Estimates, from a fitted model

For each compound: ML-estimated thermal conductivity κ [W/(cm K)]; ML-estimated Debye temperature [K]
LiBiSiO4 (Pnma, #62) | 0.0186 392
GdSb3As4 | 0.065 229
magnesium erbium molybdenum sulfide Mg1.2Er0.001Mo0.799S4 | 0.0337 259
chromium germanide CrGe2 (P6222, #180) | 0.0407 484
beryllium cadmium telluride Be0.72Cd0.28Te | 0.059 256
potassium yttrium selenide KYSe2 (R-3m, #166) | 0.0328 256
ordered TlAg3Te1.5Se0.5 | 0.00188 125
rubidium lead chloride Rb4PbCl6 | 0.00473 147
Sr2S6F2 | 0.0108 257
calcium strontium fluoride Ca0.79Sr0.21F2 | 0.0424 467
gallium zirconium oxide Ga4ZrO8 | 0.058 524
manganese sulfide Mn2S7 | 0.0288 323
HfS0.66Se1.34 | 0.0501 203
CuSbTe2 | 0.0347 186
dysprosium sulfide DyS3 (Cmcm, #63) | 0.0438 263
copper vanadium tin sulfide CuV0.2Sn1.8S4 | 0.0123 257